Machine-learning estimates, not calculations

Compound & Functional & Remark & Work of separation [J/m²] \\
\hline
CdP$_{2}$(100) covered by LaMg$_{3}$(110) & surrogate r2SCAN+rVV10 & this method failed a lab check: work of separation & 1.3 \\
ZnF$_{2}$(110) covered by As(0001) & surrogate r2SCAN+rVV10 & this method failed a lab check: work of separation & 0.4 \\
Rh$_{2}$P(110) covered by BaAg$_{2}$(011) & surrogate r2SCAN+rVV10 & - & 1.8 \\
Im-3m W(111) on R-3m PdCoO2(0001) & surrogate r2SCAN+rVV10 & - & 5.5 \\